Machine-learning estimates, not calculations

Within ML-estimated r2SCAN+rVV10, rock-salt KF(100) with a monoclinic TaSb2(10-1) overlayer (remark: this method failed a lab check: work of separation) is found to have a W_sep of 0.2 J/m2.

hexagonal Ni3N(11-21) with a rhombohedral Pt3Te4(0001) overlayer was studied in ML-estimated r2SCAN+rVV10, where its W_sep equals 1.7 J/m2.